Surrogate-model predictions

## 2H-tungsten diselenide, complex of a tungsten vacancy and a nickel interstitial defect
ML-predicted HSE06 results
remark: shallow levels aren't counted
transition level ε(0/-) measured down from the CBM: 0.86 eV

## argutite (germanium oxide), complex of a cadmium-for-germanium substitution and a phosphorus-for-germanium substitution
ML-HSE06 results
E_b (neutral pair from neutral constituents, positive = bound): 3.91 eV

## h-BN in P63/mmc, Li on B's site next to Mg on B's site
ML-predicted HSE06 results
remark: shallow levels aren't counted
transition level ε(+/0) measured from the VBM: 1.32 eV

## beta-gallia in C2/m, no. 12, complex of a potassium-for-gallium substitution and an oxygen self-interstitial
estimated HSE06 results
E_b ((K_{Ga}–O_{i})^+ from K_{Ga}^0 + O_{i}^+, positive = bound): 1.36 eV

## wurtzite AlN in P63mc, Hf on Al's site next to interstitial Cr
ML-predicted HSE06 results
remark: shallow levels aren't counted
acceptor ionization energy (0/-): 5.14 eV

## wurtzite zinc(II) oxide, complex of a phosphorus-for-oxygen substitution and a fluorine interstitial defect
estimated HSE06 results
remark: shallow levels aren't counted
transition level ε(2+/+) measured down from the CBM: 1.49 eV

## hexagonal gallium(III) nitride, complex of a boron-for-gallium substitution and a carbon interstitial defect
ML-predicted HSE06 results
remark: shallow levels aren't counted
transition level ε(2+/+) measured from the VBM: 1.5 eV

## monoclinic hafnium dioxide in P2_1/c, no. 14, complex of a bromine-for-oxygen substitution and a cobalt interstitial defect
ML-estimated HSE06 results
E_b ((Br_{O}–Co_{i})^2- from Br_{O}^- + Co_{i}^-, positive = bound): 0.56 eV